Formula & Symmetry & Case & Theory & Remark & Result \\
\hline
RuPt4 & R-3 & - & ML-r²SCAN & - & fraction of daylight transmitted by a 10-nm-thick film 13.1 % \\
a-Ga0.6B0.4O1.5 & - & - & ML-r2SCAN with HSE06's shift & a learned potential made the glass; this method failed a lab check & real part of the refractive index at 633 nm 1.718 \\
La3WAl3 & C2/m & - & ML-r²SCAN & - & heat of formation with spin-orbit effects included -0.25 eV atom⁻¹ \\
Ca9In6Cu7B14 & P2/m & - & ML-r²SCAN & - & reflectivity (550 nm) 48.2 % \\
AlTcC2 & #194 & - & ML-r²SCAN & - & localized surface plasmon resonance quality factor −ε1/ε2 at 633 nm 0.05 \\
CdNa2K2P2 & #166 & - & ML-r2SCAN+rVV10 shifted to the HSE06 gap & - & Δn(λ → ∞) 0.51 \\
hafnium diselenide & #164 & substitutional Nb on the Hf site (Nb_Hf) & ML-r2SCAN+rVV10 with HSE06 band edges & further charges may be stable & donor ionization energy (0/+) 0.73 eV \\
rubidium tetrafluoroberyllate & #62 & - & ML-r2SCAN + spin-orbit coupling & - & valence-band spin splitting Δv 0.00 meV \\
monazite-type LaPO4(010) covered by Cu(111) & - & - & ML-r2SCAN+rVV10 & this method failed a lab check & effective work of adhesion min(W_sep, 2γ_metal) 0.60 J/m2 \\
In2Ac3Te6 & #12 & - & ML-r2SCAN+rVV10 & - & reflectance trough wavelength 590 nm \\
Sn2S3O12 & #148 & - & ML-r²SCAN & - & electronic part of the polarisability (αel) 23.0 Å³ per formula unit \\
PtNi6Sc3Ge2 & #166 & - & ML-r²SCAN & - & ρλ figure of merit along the worst transport axis 20.7 ×10⁻¹⁶ Ω m² \\